Q: What does ML-DFT-r2SCAN give for a (111) slab of ErY [P4/m, no. 83]?
A: The γ_surf is 1.10 J/m².

Task: estimate the ML-DFT-r2SCAN result for a neutral N-site vacancy in CsHf3N4 [P1, no. 1] (in the nitrogen-rich limit).
Answer: defect formation energy 3.90 eV